Estimates, from a fitted model

# ML-estimated band gap [eV]; ML-estimated linear thermal expansion coefficient [10⁻⁶/K]; ML-estimated formation enthalpy [eV/atom]; ML-estimated highest zone-centre phonon frequency [cm⁻¹]
CdPt2BaSiS8 1.9 10 -0.86 531
Ge0.32Pb0.68Se 0.37 17 -0.43 104
BaCeAsO 1.0 14 -2.45 404
CuAl0.19Ga0.81Te2 1.4 9 -0.38 294
CdGa2Se3.9S0.1 2.4 9 -0.75 295
Ca2SnS3.6Se0.4 2.4 12 -1.59 366
Ba0.94Ca0.06Mn2Sb2 0.38 18 -0.63 207
Cu1.41Ag0.59ZnSnS4 1.5 9 -0.56 360
B0.1Ga0.9N 3.5 4.7 -0.73 831
Cs0.95Rb0.05 3.4 61 -0.09 141
Al2Mg1.84Zn0.16Te2Se3 3.0 11 -1.09 445
Mo0.01W0.99Se2 [#194] 1.5 8 -0.65 318
CuNa4B2S8O30 3.4 19 -1.73 1528
Ta2SI2O11 3.5 12 -1.81 1100
Sn2Mg2As3P 1.3 5.2 -0.39 346
Sm0.83La0.17ScO3 5.6 9 -3.90 679
ZnCdSe4C4S3N 2.7 16 -0.05 1579
Cs2SnBr5.24Cl0.76 3.0 40 -1.53 248
Ge4C 1.0 6.3 0.16 666
TbTa0.99V0.01O4 4.7 9 -3.55 817
RbScTe2O6 3.9 18 -2.03 787
LiHSe 3.9 24 -0.73 2381
RbSnBr0.33Cl2.67 3.2 29 -1.57 223
K2Se0.75Te0.25Br6 2.0 39 -1.01 233
AlCsS2 4.7 23 -1.60 519
Te16H8F2Br2O2 1.5 25 -0.31 1424
ZnLa2SrO5 4.7 14 -3.19 632
TaNd12BaS11N7 2.0 10 -2.09 523
Cs4BaSe3 3.4 31 -1.57 121
Ho3WO6Cl3 3.6 11 -3.09 783
Sr2Si0.02Ge0.98 [#62] 1.0 19 -0.58 170
SnBi0.06Sb1.94Te4 0.33 20 -0.22 160